Estimates from a network trained on simulations for real and hypothetical materials (not simulated directly):

ML-r²SCAN+rVV10 run on LiAlGeS4 in I-4, neutral S vacancy, S-rich finished: formation energy E_f = 2.35 eV
ML-r²SCAN+rVV10 run on bilayer FeCl2 (remark: this method failed a lab check) finished: interlayer separation energy = 0.207 J/m²